A fitted model's guesses for known or invented materials:

We ran ML-r2SCAN with HSE06's shift on amorphous Ta53Nb32Zr10Ga5 oxide (remark: a learned potential made the glass; this method failed a lab check) and found that its estimated Tauc gap is 4.40 eV.
We ran ML-r2SCAN meta-GGA on CsAg(STe4)2 (P-1, No. 2) and found that its estimated band gap is 0.30 eV.
We ran ML-r2SCAN with HSE06 band edges on a MoNi4 contact on InGaP2 (001) (remark: this method failed a lab check) and found that its electron barrier is 0.86 eV.
We ran ML-HSE06 hybrid DFT on MgMnCo2F9 (P1, No. 1) and found that its electronic permittivity is 2.36.